At the ML-HSE level, Zn on S's site in Mg2Zn2Cd2S3O3 [Cc] (remark: further charges may be stable) shows a transition level above valence band (+1/0) of 2.11 eV. At the ML-DD-RSH-CAM level, a Se-site vacancy in Zn₂SiSe₄ [Pnma] (remark: further charges may be stable) shows a transition level above valence band (+1/0) of 1.32 eV. At the ML-HSE level, a F-on-O substitution in BScO₃ [Pna2₁] (remark: further charges may be stable) shows a transition level above valence band (+1/0) of 5.67 eV. At the ML-r2SCAN with HSE06 band edges level, a Sb-on-Ge substitution in GeB₃ [Imma] (remark: further charges may be stable) shows a transition level above valence band (+1/0) of 2.07 eV.